Estimates from a network trained on simulations for known or invented materials:

We ran ML-r2SCAN meta-GGA on monoclinic Ti8ON3 in C2/m and found that its formation energy is -1.6 eV/atom.